Machine-learning estimates, not calculations

[ML-r2SCAN+rVV10] cubic rubidium sulfide (110)/cubic copper tantalum selenide (110): work of separation = 1.1 J/m²
[ML-r2SCAN+rVV10] trigonal SrMg2Bi2 (0001)/cubic germanium (111): work of separation = 1.2 J/m²
[ML-r2SCAN+rVV10] gold (001)/titanium disilicide (001) (C49 type) (remark: this method has passed no lab check, and failed one on pairs that react): work of separation = 2.7 J/m²
[ML-r2SCAN+rVV10] rhombohedral KYS2 (0001)/hexagonal indium nitride (0001)A: work of separation = 0.4 J/m²
[ML-r2SCAN+rVV10] hexagonal strontium (0001)/cubic zirconia (110) (remark: this method failed a lab check: work of separation): work of separation = 1.4 J/m²
[ML-r2SCAN+rVV10] orthorhombic Pd3S (001)/tetragonal Y2BiO2 (101): work of separation = 1.8 J/m²
[ML-r2SCAN+rVV10] cubic iron(II,III) oxide (110)/cubic trimolybdenum silicide (110): work of separation = 2.9 J/m²
[ML-r2SCAN+rVV10] Ibam SiSe2(010) on R-3m CuCrO2(1-102): work of separation = 0.5 J/m²